A fitted model's guesses for materials that may not exist (not simulated directly):

[ML-r²SCAN] CoAl₅(BO₃)₆ (space group P2₁/c, #14): formation energy = -2.79 eV per atom
[ML-r2SCAN+U] barium nickel vanadate (space group R-3, #148): formation energy = -2.31 eV per atom
[ML-r²SCAN] Y-Mg-Pt-Ga compound YMgPt₂Ga₂ (space group P-3m1, #164): formation energy = -0.98 eV per atom
[ML-r²SCAN] Na2CeY6CrB14 (space group P63mc): formation energy = -0.55 eV per atom
[ML-PBEsol] manganese iron boride Mn₃Fe₂B₂ (space group I4₁/amd, #141): formation energy = -0.31 eV per atom
[ML-r2SCANh] sodium arsenide NaAs (space group P2₁/c, #14): formation energy = -0.52 eV per atom
[ML-r²SCAN] Sc2TeGaC (space group P4/mmm): formation energy = -0.73 eV per atom
[ML-HSE06] AgCuSc2Se4 (space group P3m1): formation energy = -1.32 eV per atom
[ML-r²SCAN] NdS3 (space group Cmcm): formation energy = -1.51 eV per atom
[ML-r²SCAN] cobalt aluminum germanide Co₂AlGe (space group Pmma, #51): formation energy = -0.21 eV per atom
[ML-r2SCAN+rVV10] Ta₃AlN₂ClO₆F₁₅ (space group P1, #1): formation energy = -2.60 eV per atom
[ML-r2SCAN+rVV10] rubidium lead manganese chloride Rb₂PbMnCl₆ (space group Fm-3m, #225): formation energy = -1.84 eV per atom